Approximate values from a learned model for known or invented materials:

ML-r2SCAN with HSE06 band edges run on GdSi2 contact on GaN (0001) (remark: this method failed a lab check; 4f levels left out) finished: Φ_Bn = 0.5 eV
ML-DFT-r2SCAN run on melt-quenched amorphous SiAlOxNy (Si:Al = 73:27, O:N = 63:37) (remark: a learned potential made the glass) finished: formation energy = -2.2 eV atom⁻¹
ML-DFT-r2SCAN run on NiZr2Se4 (C2/m), neutral Ni vacancy, Ni-rich conditions finished: formation energy E_f = -0.2 eV
ML-r2SCAN+rVV10 run on Ba4PdAs2 (I-42d) finished: effective hole mass = 0.9 m_e
ML-DFT-r2SCAN run on RaV2S6 (C2/m), neutral vanadium vacancy, V-rich conditions finished: formation energy E_f = 4.6 eV
ML-r2SCAN+rVV10 with HSE06 band edges run on HgS (P3_221), Ag substituting for Hg, Δμ at the growth limit of lowest defect ΔH_f (remark: further charges may be stable) finished: formation energy with the Fermi level at midgap = 0.4 eV
ML-r2SCAN+rVV10 with HSE06 band edges run on rhombohedral MgPdF6 (01-12) on top of orthorhombic GeS2 (100) finished: ΔE_v (film relative to the substrate) = -3.2 eV
ML-DFT-HSE06 run on C12H10N2O3 (Cm), W on H's site (remark: further charges may be stable) finished: (0/-1) charge transition level above the VBM = 2.7 eV